Estimated by a model fitted to DFT

Task: estimate the surrogate r2SCAN+rVV10 result for Mo5Ge3 (110) on top of Cr3Si (100).
Answer: work of separation 3.96 J/m²

Q: What does surrogate r2SCAN+rVV10 give for AuZn (111) on top of YIr2 (111)?
A: The work of separation is 3.39 J/m².

Task: estimate the surrogate r2SCAN+rVV10 result for bcc W (110) on top of ZnTiO3 (10-14) (remark: this method failed a lab check: work of separation).
Answer: work of separation 2.15 J/m²

Task: estimate the surrogate r2SCAN+rVV10 result for Sb2Te3 (0001) on top of rhombohedral Ga2O3 (0001).
Answer: work of separation 0.4 J/m²

Task: estimate the surrogate r2SCAN+rVV10 result for LaZn5 (11-21) on top of BeSiN2 (010) (remark: this method failed a lab check: work of separation).
Answer: work of separation 1.97 J/m²

Task: estimate the surrogate r2SCAN+rVV10 result for SrF2 (110) on top of CaCN2 (11-20).
Answer: work of separation 0.82 J/m²

Task: estimate the surrogate r2SCAN+rVV10 result for Ti5Se4 (100) on top of cubic C (110) (remark: this method failed a lab check: work of separation).
Answer: work of separation 2.87 J/m²

Q: What does surrogate r2SCAN+rVV10 give for InP (111)B on top of Li2Se (111)?
A: The work of separation is 0.69 J/m².